Approximate values from a learned model.

When Ge(110) covered by RhBi is calculated with ML-r²SCAN, the interfacial energy is 0.1 J/m2.
We ran ML-r²SCAN on Cd2SeTe(001) covered by Zr2Ni and found that its interfacial energy is -0.4 J/m2.